Rough figures, taken from calculations and perturbed at random

diamond-cubic Ge in Fd-3m, As atom occupying a Ge site paired with a N_Ge substitution / approximate HSE06 / binding energy with the Fermi level at the valence band's top: 0.56 eV
β-Ga2O3, Mg_Ga-N_O complex / approximate HSE06 / binding energy evaluated at the host's own trapped hole's level: 1.8 eV